YP(100) (Fm3̄m) | ML-PBEsol | work function 4.10 eV
Ga₃Cu₈Ni₄ (Pn3̄m) | ML-r2SCAN | bulk modulus 170 GPa
C₃H₄KN₉O₃ (P1̄) | ML-r²SCAN+rVV10 | estimated band gap 2.78 eV
Y3Mg16Sc4ZnGa8 (Pm) | ML-r2SCAN | plasma frequency 2.52 eV
FeIrGaGe(110) (F4̄3m) | ML-PBEsol | surface energy 1.17 J/m²
BaSrMgSO₆ (F4̄3m) | ML-HSE06 | electronic permittivity 3.36
Ce (111) on α-cristobalite-structured SiO₂ (111) | ML-r²SCAN+rVV10 (remark: this method failed a lab check) | work of separation 1.56 J/m²
Sr₃Ca₂Ge₂N₆ (Cc) | ML-HSE06 | estimated band gap 2.97 eV